Learned estimates of DFT results (not first-principles results).

With ML-r2SCAN+rVV10, we obtain for the monolayer MoSi₂N₄/Pd (100) interface a work of adhesion W_adh for rigid separation of 0.70 J/m2.
With an ML model of a dielectric-dependent hybrid+SOC, we obtain for the La₀.₅Y₀.₅ScO₃–NaNb₀.₇₅Sb₀.₂₅O₃ heterointerface grown on SrTiO₃(001) (remark: this method failed a lab check) a valence band discontinuity ΔEv (positive if higher in La₀.₅Y₀.₅ScO₃) of 0.27 eV.